{"compound": "Fe2FSi", "space_group": "Fm-3m, No. 225", "system": "(110) slab", "method": "ML-r2SCAN", "estimated gap at face [eV]": 0.47}
{"compound": "SrGaTaO5", "space_group": "C2/c, No. 15", "method": "ML-r2SCAN", "vibrational free energy (100 K) [meV/atom]": 63.0}